# ML estimates (not calculations)

ML-r2SCAN run on TaAl₃ contact to InGaP₂ (110) finished: interface energy = 1.10 J m⁻²
ML-r2SCAN run on CuGaZr (space group Pmn2₁) finished: estimated band gap Eg = 0.00 eV
ML-r2SCAN+rVV10 run on AlCsS₃ (space group P2₁/c), at 300 kelvin finished: phonon thermal conductivity of the isotopically pure crystal = 0.72 W/m·K
ML-r2SCAN+rVV10 run on AsBa (space group P-62m), at 300 kelvin finished: phonon thermal conductivity of the isotopically pure crystal = 2.42 W/m·K
ML-r2SCAN+rVV10 run on CuPt₂Sc (space group Cmcm), (010) surface finished: WF = 4.83 eV
ML-r2SCAN run on C₁₇H₁₇BrClNO₃ (space group P-1), at 300 kelvin finished: phonon thermal conductivity of the isotopically pure crystal = 1.29 W/m·K
ML-r2SCAN run on O₇SbY₃ (space group P-1), Sb–Y antisite pair, charge: 0 finished: ΔE for site exchange of a nearby atom pair = 1.89 eV
ML-r2SCAN run on Fe₁₄NiRh (space group Cmmm), (131) surface finished: WF = 4.78 eV
ML-r2SCAN run on Be₂₄RuSe₃₆Zr₅ (space group P-3) finished: bulk modulus B0 = 67 GPa
ML-r2SCANh run on K₄Li₄Mo₃Se₇ (space group Fm-3m) finished: static dielectric constant ε0 = 8.8
ML-r2SCAN+rVV10 with HSE06 band edges run on P2₁3 RuGe (110)/Fm-3m KI (110) heterostructure finished: VBO (film − the substrate) = 2.32 eV
ML-r2SCAN with HSE06 band edges run on Pd₃B contact to ZnO (000-1) (remark: this method failed a lab check) finished: Schottky barrier Φn = 0.13 eV
ML-r2SCAN with HSE06 band edges run on Ag₃Ge₃P₆Sn₂ (space group I-43m), O_P center (remark: further charges may be stable) finished: ε(0/−1) − Ev = 0.11 eV
ML-r2SCAN+rVV10 with HSE06 band edges run on Cu (111) on NaTaO₃ (001) finished: Schottky barrier Φn = 0.22 eV
ML-r2SCAN run on Y6InAl5 (space group Immm) finished: ħω_p = 3.26 eV
ML-r2SCAN+rVV10 with HSE06 band edges run on Fm-3m Cu (100)/I4₁/a CaMoO₄ (112) interface (remark: this method failed a lab check) finished: Schottky barrier Φn = 0.54 eV